Estimated by a model fitted to DFT

| Crystal | Method | Remark | Work of separation [J/m²] |
|---|---|---|---|
| monoclinic Ba2Bi2O5(10-1) with a δ-Ni2Si(101) overlayer | ML-r2SCAN+rVV10 | this method failed a lab check: work of separation | 1.2 |